Rough figures, taken from calculations and perturbed at random.

For antisite Ga on the As sublattice adjacent to a Si dopant on an As site in GaAs, approximate hybrid DFT (HSE06) gives the binding energy (EF at the VBM, positive if bound) as 0.3 eV.
According to approximate hybrid DFT (HSE06), the binding energy ((C_O-Y_Hf)′′′ from C_O′′ + Y_Hf′, positive if bound) for a C dopant on an O site adjacent to an Y dopant on a Hf site in monoclinic HfO₂ (P2₁/c, #14) equals -0.79 eV.
Approximate hybrid DFT (HSE06) | a Fe dopant on a Ga site adjacent to the Be interstitial in GaN | binding energy (EF at midgap, positive if bound) | about 0.8 eV
System: a Ga dopant on a Si site adjacent to a S dopant on an O site in α-quartz SiO₂; functional: approximate hybrid DFT (HSE06); binding energy ((Ga_Si-S_O)• from Ga_Si× + S_O•, positive if bound): about 2.38 eV.
When B on Ge's site next to B on Ge's site in diamond-cubic Ge (Fd-3m) is treated with approximate hybrid DFT (HSE06), the binding energy ((B_Ge-B_Ge)′′ from B_Ge′ + B_Ge′, positive if bound) is about -1.34 eV.
Note on an In dopant on a Hf site adjacent to the Cu interstitial in monoclinic HfO₂ (P2₁/c, #14): binding energy ((In_Hf-Cuᵢ)•• from In_Hf′ + Cuᵢ•••, positive if bound) with approximate PBE0 is about 0.82 eV.
Note on Mg on Ga's site next to interstitial H in β-Ga2O3 (C2/m): binding energy (EF at the CBM, positive if bound) with approximate hybrid DFT (HSE06) is about 0.0 eV.
Estimated binding energy ((Si_Hf-Ti_Hf)•• from Si_Hf• + Ti_Hf•, positive if bound) for a Si dopant on a Hf site adjacent to a Ti dopant on a Hf site in HfO₂ (Pca2₁, #29) (remark: the host may rearrange around Si_Hf–Ti_Hf(+2)) (approximate DFT (r2SCAN)): 0.49 eV.
With the approximate hybrid DFT (HSE06) functional, the binding energy (EF at the VBM, positive if bound) for an Al dopant on a Zn site adjacent to a Cu dopant on a Zn site in ZnO works out to about 0.16 eV.
For Ge on Zr's site next to Ti on Zr's site in monoclinic ZrO2 (P21/c), we find the approximate DFT (r2SCAN) binding energy ((Ge_Zr-Ti_Zr)′′ from Ge_Zr′′ + Ti_Zr×, positive if bound) to be -0.08 eV.
The table lists the approximate hybrid DFT (HSE06) binding energy ((F_O-Sc_Hf)• from F_O• + Sc_Hf×, positive if bound) for a F dopant on an O site adjacent to a Sc dopant on a Hf site in monoclinic HfO₂ as 0.20 eV.
For a Mg dopant on an Al site adjacent to an Al vacancy defect in rhombohedral LaAlO₃ (R3̄c, #167) (remark: the host may rearrange around v_Al(-1)), the approximate hybrid DFT (HSE06) binding energy ((Mg_Al-Vac_Al)′′ from Mg_Al′ + Vac_Al′, positive if bound) is about -0.1 eV.
At the approximate PBE0 level, the binding energy ((B_N-Mg_B)′ from B_N× + Mg_B′, positive if bound) for B on N's site next to Mg on B's site in h-BN (P63/mmc) is about 2.36 eV.
The approximate hybrid DFT (HSE06) number for the binding energy (EF at the CBM, positive if bound) of the H interstitial adjacent to the N interstitial in 4H-SiC (remark: N_i can rearrange into a lower defect) is 1.20 eV.
Approximate hybrid DFT (HSE06) puts the binding energy ((As_Si-Fᵢ)× from As_Si• + Fᵢ′, positive if bound) for As on Si's site next to interstitial F in α-quartz SiO2 (P3221) (remark: F_i can rearrange into a lower defect) at 1.94 eV.
Entry for a vacancy of Si next to interstitial F in zinc-blende SiGe (F-43m, an ordered alloy) (remark: v_Si–F_i(-2) can rearrange into a lower defect; F_i can rearrange into a lower defect): approximate hybrid DFT (HSE06) binding energy (EF at the CBM, positive if bound) = 0.60 eV.
Method: approximate hybrid DFT (HSE06); property: binding energy ((Be_Ga-Vac_Ga)′ from Be_Ga′ + Vac_Ga′ + h⁺, positive if bound); structure: a Be dopant on a Ga site adjacent to a Ga vacancy defect in GaSb (remark: Be_Ga–v_Ga(-1) may not be converged); value: about 0.2 eV.
